| compound | space group | method | estimated smallest direct gap including spin–orbit coupling (SOC) [eV] |
|---|---|---|---|
| BaCd(CO3)2 | #5 | ML-GW (G₀W₀@r2SCAN) | 6.9 |
| Ag3Sn2Ge3P6 | #217 | ML-DFT-r2SCAN | 0.4 |